Machine-learning estimates, not calculations

estimated r2SCAN+rVV10 run on LaPb3(100)/MgTa2O6(101) interface (remark: this method failed a lab check: work of separation) finished: work of separation = 1.06 J m-2
estimated r2SCAN+rVV10 run on BaAg5(11-21)/CuCl(110) interface (remark: this method failed a lab check: work of separation) finished: work of separation = 1.29 J m-2
estimated r2SCAN+rVV10 run on P63/mmc Mg(0001) on I4/mcm Co2B(211) finished: work of separation = 2.81 J m-2
estimated r2SCAN+rVV10 run on P42/mnm CrO2(100) on P63/m Ti3Se4(10-10) finished: work of separation = 2.29 J m-2
estimated r2SCAN+rVV10 run on Cu(100)/AuZn(111) interface finished: work of separation = 2.75 J m-2
estimated r2SCAN+rVV10 run on HfMo2(111)/V5Si3(101) interface finished: work of separation = 5.38 J m-2
estimated r2SCAN+rVV10 run on Ti5Se4(110)/HfB2(11-20) interface finished: work of separation = 2.12 J m-2
estimated r2SCAN+rVV10 run on Al5C3N(0001)/Ge(100) interface finished: work of separation = 0.89 J m-2